Machine-learning estimates, not calculations

| Compound | Space group | System | Method | Migration barrier [eV] |
|---|---|---|---|---|
| silica | P3$_2$21 | diffusion of interstitial Be, α-quartz, neutral charge state | surrogate DFT-r2SCAN | 1.53 |
| carbon | Fd$\bar{3}$m | diffusion of interstitial Ag, diamond-cubic, 1+ charge state | estimated DFT-r2SCAN | 2.5 |
| scandium oxide | Ia$\bar{3}$ | diffusion of interstitial Ta, bixbyite, 5+ charge state | ML-predicted DFT-HSE06 | 2.34 |
| gallium phosphide | F$\bar{4}$3m | diffusion of interstitial N, zinc-blende, neutral charge state | surrogate DFT-r2SCAN | 1.33 |